Estimates for ideal, clean interfaces

[ML-r2SCAN+rVV10] Pt3Sn(111) coating on Y-terminated YB2(0001) (remark: this method has passed no lab check, and failed one on pairs that react): work of separation = 3.78 J/m²
[ML-r2SCAN+rVV10] tetragonal YPO4(110) with a cubic YPt3(111) overlayer (remark: this method failed a lab check: work of separation): work of separation = 1.46 J/m²
[ML-r2SCAN+rVV10] benitoite-type BaTiSi3O9(0001) with an orthorhombic ThSe2(101) overlayer: work of separation = 1.15 J/m²
[ML-r2SCAN+rVV10] tetragonal MoSi2(001) with an orthorhombic NiSi(001) overlayer: work of separation = 2.91 J/m²
[ML-r2SCAN+rVV10] orthorhombic Cu2SnTe3(121) with a delafossite PtCoO2(0001) overlayer: work of separation = 3.39 J/m²
[ML-r2SCAN+rVV10] Fm-3m Ag(100) on Immm V3B4(001): work of separation = 3.52 J/m²
[ML-r2SCAN+rVV10] Im-3m Fe(110) on C2/m GaTe(20-1) (remark: this method failed a lab check: work of separation): work of separation = 1.14 J/m²
[ML-r2SCAN+rVV10] scheelite CaWO4(101) with a B2 HoRh(110) overlayer (remark: this method failed a lab check: work of separation): work of separation = 1.29 J/m²
[ML-r2SCAN+rVV10] monoclinic ZnWO4(010) with a tetragonal TeO2(100) overlayer: work of separation = 0.41 J/m²
[ML-r2SCAN+rVV10] cubic ScPd3(110) with an orthorhombic PtGe2(010) overlayer: work of separation = 3.19 J/m²
[ML-r2SCAN+rVV10] tetragonal LaOCl(001) with a tetragonal MoSi2(101) overlayer (remark: this method failed a lab check: work of separation): work of separation = 0.31 J/m²
[ML-r2SCAN+rVV10] hexagonal GaS(0001) with a cubic TmMg(110) overlayer (remark: this method failed a lab check: work of separation): work of separation = 1.22 J/m²
[ML-r2SCAN+rVV10] tetragonal Ti5Se4(100) with a cubic LaCd(100) overlayer: work of separation = 1.33 J/m²
[ML-r2SCAN+rVV10] trigonal SiO2(01-11) with a cubic MgAg(110) overlayer (remark: this method failed a lab check: work of separation): work of separation = 1.67 J/m²
[ML-r2SCAN+rVV10] fluorite-type PtIn2(111) with a bcc Cs(111) overlayer: work of separation = 0.8 J/m²
[ML-r2SCAN+rVV10] tetragonal CdAs2(100) with a hexagonal Ru(10-11) overlayer (remark: this method failed a lab check: work of separation): work of separation = 2.52 J/m²